Estimated by a model fitted to DFT

{"formula": "ferroelectric orthorhombic hafnium dioxide", "case": "hafnium-site cadmium adjacent to hafnium-site strontium", "xc": "estimated HSE06", "binding energy (positive if they attract) (between neutral defects) [eV]": 0.97}
{"formula": "3C-SiC", "sg": "F-43m", "case": "Al on Si's site next to Al on Si's site", "xc": "ML-HSE06", "binding energy (positive if they attract) (Fermi level at the conduction band's bottom) [eV]": -0.52}